amorphous SiO2/HfO2 with an oxide layer of 75% Ta and 25% La / ML-r2SCAN (remark: a learned potential made the glass; this method failed a lab check; the HfO2 is largely crystalline) / threshold shift -0.264 V
HfNbTe4 in P2/m / ML-r2SCAN+D4 / bulk modulus 28.3 GPa
monolayer Sb2Te3 on VN(100) / ML-r2SCAN+rVV10 with HSE06 band edges (remark: this method failed a lab check) / electron barrier -0.31 eV
amorphous zirconium hafnium silicon lanthanum oxide (Hf/(Zr+Hf+Si+La) = 0.28, Si/(Zr+Hf+Si+La) = 0.25, La/(Zr+Hf+Si+La) = 0.07) / ML-r2SCAN+rVV10 (remark: a learned potential made the glass) / density 5.84 g/cm³